Formula & Functional & Remark & Result \\
\hline
GaN with an a-Hf0.6Zr0.4O1.71N0.19 overlayer & ML-r2SCAN with hybrid band edges & a learned potential made the glass; this method failed a lab check & CBO (Hf0.6Zr0.4O1.71N0.19 relative to GaN) 1.31 eV \\
GaN with an a-In0.8Lu0.2O1.5 overlayer & ML-r2SCAN with hybrid band edges & a learned potential made the glass; this method failed a lab check & CBO (In0.8Lu0.2O1.5 relative to GaN) -1.31 eV \\
4H-SiC with an a-PTaO5 overlayer & ML-r2SCAN with hybrid band edges & a learned potential made the glass; this method failed a lab check & CBO (PTaO5 relative to 4H-SiC) 1.53 eV \\
amorphous Sc0.9B0.1O1.5 on monolayer WSe2 & ML-r2SCAN with hybrid band edges & a learned potential made the glass; this method failed a lab check & CBO (Sc0.9B0.1O1.5 relative to WSe2) 2.02 eV \\
1L WSe2 with an a-Sc0.7Hf0.3O1.65 overlayer & ML-r2SCAN with hybrid band edges & a learned potential made the glass; this method failed a lab check & CBO (Sc0.7Hf0.3O1.65 relative to WSe2) 1.90 eV \\
GaN with an a-BN overlayer & ML-r2SCAN with hybrid band edges & a learned potential made the glass; this method failed a lab check & CBO (BN relative to GaN) 3.18 eV \\
Ga2AsSb with an a-Zr0.8Si0.2O2 overlayer & ML-r2SCAN with hybrid band edges & a learned potential made the glass; this method failed a lab check & CBO (Zr0.8Si0.2O2 relative to Ga2AsSb) 2.27 eV \\
1L MoTe2 with an a-Si2Ta2O9 overlayer & ML-r2SCAN with hybrid band edges & a learned potential made the glass; this method failed a lab check & CBO (Si2Ta2O9 relative to MoTe2) 0.72 eV \\
InGaAs2 with an a-Y0.7Ti0.3ON0.43 overlayer & ML-r2SCAN with hybrid band edges & a learned potential made the glass; this method failed a lab check & CBO (Y0.7Ti0.3O1N0.43 relative to InGaAs2) 2.06 eV \\
1L MoS2 with an a-Si0.9Sn0.1O1.9 overlayer & ML-r2SCAN with hybrid band edges & a learned potential made the glass; this method failed a lab check & CBO (Si0.9Sn0.1O1.9 relative to MoS2) 2.13 eV \\
amorphous Ta0.9Nb0.1O2.14N0.24 on SiGe & ML-r2SCAN with hybrid band edges, after melting in r2SCAN & this method failed a lab check & CBO (Ta0.9Nb0.1O2.14N0.24 relative to SiGe) 0.72 eV \\
4H-SiC with an a-Si0.9Tb0.1O1.95 overlayer & ML-r2SCAN with hybrid band edges & a learned potential made the glass; this method failed a lab check; 4f levels left out & CBO (Si0.9Tb0.1O1.95 relative to 4H-SiC) 2.68 eV \\
1L WSe2 with an a-Hf0.8Al0.2O1.38N0.35 overlayer & ML-r2SCAN with hybrid band edges & a learned potential made the glass; this method failed a lab check & CBO (Hf0.8Al0.2O1.38N0.35 relative to WSe2) 1.36 eV \\
Ge7Sn with an a-Sc0.9Al0.1O1.5 overlayer & ML-r2SCAN with hybrid band edges & a learned potential made the glass; this method failed a lab check & CBO (Sc0.9Al0.1O1.5 relative to Ge7Sn) 3.13 eV \\
GaN with an a-Sm0.8Ge0.2O1.6 overlayer & ML-r2SCAN with hybrid band edges & a learned potential made the glass; this method failed a lab check; 4f levels left out & CBO (Sm0.8Ge0.2O1.6 relative to GaN) 1.41 eV \\
amorphous Be0.8Ta0.2O1.11N0.12 on GaN & ML-r2SCAN with hybrid band edges & a learned potential made the glass; this method failed a lab check & CBO (Be0.8Ta0.2O1.11N0.12 relative to GaN) 1.87 eV \\
4H-SiC with an a-Mg0.7La0.3O1.15 overlayer & ML-r2SCAN with hybrid band edges & a learned potential made the glass; this method failed a lab check & CBO (Mg0.7La0.3O1.15 relative to 4H-SiC) 0.08 eV \\
1L MoTe2 with an a-Ca0.8Zr0.2O1.2 overlayer & ML-r2SCAN with hybrid band edges & a learned potential made the glass; this method failed a lab check & CBO (Ca0.8Zr0.2O1.2 relative to MoTe2) 2.81 eV \\
amorphous Dy0.7In0.3O1.5 on GaN & ML-r2SCAN with hybrid band edges & a learned potential made the glass; this method failed a lab check; 4f levels left out & CBO (Dy0.7In0.3O1.5 relative to GaN) 0.01 eV \\
InSb with an a-La0.9B0.1O1.5 overlayer & ML-r2SCAN with hybrid band edges & a learned potential made the glass; this method failed a lab check & CBO (La0.9B0.1O1.5 relative to InSb) 3.32 eV \\
4H-SiC with an a-Al2Zn2O5 overlayer & ML-r2SCAN with hybrid band edges & a learned potential made the glass; this method failed a lab check & CBO (Al2Zn2O5 relative to 4H-SiC) -0.48 eV \\
amorphous Al0.8Si0.2O1.37N0.15 on 4H-SiC & ML-r2SCAN with hybrid band edges & a learned potential made the glass; this method failed a lab check & CBO (Al0.8Si0.2O1.37N0.15 relative to 4H-SiC) 1.18 eV \\
1L WS2 with an a-Ta0.8Hf0.2O2.4 overlayer & ML-r2SCAN with hybrid band edges & a learned potential made the glass; this method failed a lab check & CBO (Ta0.8Hf0.2O2.4 relative to WS2) 0.82 eV \\
Ge7Sn with an a-ZnO0.73N0.18 overlayer & ML-r2SCAN with hybrid band edges & a learned potential made the glass; this method failed a lab check & CBO (Zn1O0.73N0.18 relative to Ge7Sn) 0.47 eV \\
GaN with an a-Zr0.5Be0.5O0.91N0.39 overlayer & ML-r2SCAN with hybrid band edges & a learned potential made the glass; this method failed a lab check & CBO (Zr0.5Be0.5O0.91N0.39 relative to GaN) 1.02 eV \\
GaN with an a-Lu0.8Ti0.2O1.6 overlayer & ML-r2SCAN with hybrid band edges & a learned potential made the glass; this method failed a lab check & CBO (Lu0.8Ti0.2O1.6 relative to GaN) 1.39 eV \\
GaN with an a-Ga0.8B0.2O1.5 overlayer & ML-r2SCAN with hybrid band edges & a learned potential made the glass; this method failed a lab check & CBO (Ga0.8B0.2O1.5 relative to GaN) 0.95 eV \\
Si3Ge with an a-Si2Ta2O9 overlayer & ML-r2SCAN with hybrid band edges & a learned potential made the glass; this method failed a lab check & CBO (Si2Ta2O9 relative to Si3Ge) 1.23 eV \\
GaSb with an a-B0.7Sr0.3O1.35 overlayer & ML-r2SCAN with hybrid band edges & a learned potential made the glass; this method failed a lab check & CBO (B0.7Sr0.3O1.35 relative to GaSb) 3.05 eV \\
1L WSe2 with an a-Al0.8Zn0.2O1.4 overlayer & ML-r2SCAN with hybrid band edges & a learned potential made the glass; this method failed a lab check & CBO (Al0.8Zn0.2O1.4 relative to WSe2) 1.01 eV \\
amorphous P2O5 on InAlAs2 & ML-r2SCAN with hybrid band edges & a learned potential made the glass; this method failed a lab check & CBO (P2O5 relative to InAlAs2) 3.48 eV \\
InSb with an a-Al2Hf2S7 overlayer & ML-r2SCAN with hybrid band edges & a learned potential made the glass; this method failed a lab check & CBO (Al2Hf2S7 relative to InSb) 2.29 eV \\